LaAcNb₂O₈ (space group No. 82) by ML-DFT-r2SCAN → mean electron effective mass 3 m_e
H₅ClO₆ (space group No. 69) by ML-r2SCAN+rVV10 → mean electron effective mass 0.6 m_e
NaCN₂H (space group No. 57) by ML-DFT-r2SCAN → mean electron effective mass 0.7 m_e
K2Ba3HgAs2S2 (space group P-3m1) by ML-DFT-r2SCAN → mean electron effective mass 0.4 m_e